# Machine-learning estimates for known or invented materials (not calculations)

tetragonal Ba3InSe4Br (I4/mcm, no. 140), Fe_In, Δμ at the growth limit of lowest defect ΔHf / ML-r²SCAN+rVV10 with HSE06 band edges (remark: further charges may be stable) / formation energy with Fermi level in mid gap: 0.06 eV